- hexagonal MoS₂(0001) grown on Ag₂GeS₃(100): ML-r²SCAN+rVV10 with HSE06 band edges conduction offset (film less substrate) 0.15 eV
- SrRhIrO₆ in P312: ML-r2SCAN predicted band gap with spin-orbit coupling 0.01 eV
- InCSO₃H₃ in P1̄: ML-r²SCAN+rVV10 shifted to the HSE06 gap refractive index at 589 nm 1.81
- Sn₄As₃Te in C2/m: ML-r²SCAN+rVV10 predicted band gap with spin-orbit coupling 0.00 eV
- MnNi3Cu in Cmcm: ML-r2SCAN predicted band gap with spin-orbit coupling 0.00 eV
- Cd2SnSe4 in I-42m: ML-r²SCAN+rVV10 and r²SCAN largest shear d 15.2 pC/N
- Mn₄Zn₇Fe₄₉Co₄ in R3: ML-r2SCAN Poisson ratio 0.324
- Y2HfCu11SiIr2 in Cmmm: ML-r2SCAN predicted band gap with spin-orbit coupling 0.00 eV
- Y₃SnN₂ in P6₃/mmc: ML-r2SCAN longitudinal sound speed 5.96 km/s
- zircon-type yttrium orthovanadate: ML-r2SCAN Curie Weiss temperature -24 K
- LiSn2P3 in Cmc21: ML-LAK predicted least direct gap 1.82 eV
- CaGa₄Sn in C2/m: ML-r2SCAN daylight through a 10 nm film 12.6 %
- In₂CoTi₂O₈ in Pmn2₁: ML-r²SCAN+U largest atomic moment 2.56 μB
- TmWO4Cl in P-1: ML-r2SCAN zero point energy 62.1 meV/atom
- SnS₃ in P4̄2₁m: ML-r²SCAN+rVV10 and r²SCAN highest polar longitudinal frequency 448 cm-1
- Ba₃H₂N₂Te₃ in P2₁/c: ML-r²SCAN+rVV10 shifted to the HSE06 gap onset of direct absorption at 1 per μm 2.59 eV